Estimates for ideal, clean interfaces

At the surrogate r²SCAN+rVV10 level, Pnma Ni2Si(001) on P3121 GeO2(10-11) (remark: this method failed a lab check: work of separation) shows a work of separation of 1.99 J/m².
At the surrogate r²SCAN+rVV10 level, P63/mmc Hf(10-11) on I-42d SiO2(100) (remark: this method failed a lab check: work of separation) shows a work of separation of 3.18 J/m².
At the surrogate r²SCAN+rVV10 level, orthorhombic Hf3AlN(001) on top of cubic RbAu(110) (remark: this method failed a lab check: work of separation) shows a work of separation of 1.7 J/m².
At the surrogate r²SCAN+rVV10 level, tetragonal FeNi(101) on top of orthorhombic Rb2PtS2(011) (remark: this method failed a lab check: work of separation) shows a work of separation of 0.92 J/m².
At the surrogate r²SCAN+rVV10 level, rhombohedral AlF3(01-12) on top of trigonal SiO2(10-11) shows a work of separation of 1.45 J/m².
At the surrogate r²SCAN+rVV10 level, monoclinic Pt3Si(10-1) on top of cubic ScF3(110) (remark: this method failed a lab check: work of separation) shows a work of separation of 0.69 J/m².
According to surrogate r²SCAN+rVV10, rhombohedral Pt2Te3(0001) on top of fcc Pt(110) has a work of separation of 2.09 J/m².
According to surrogate r²SCAN+rVV10, tetragonal TiAl(101) on top of rhombohedral NiS(02-21) has a work of separation of 3.18 J/m².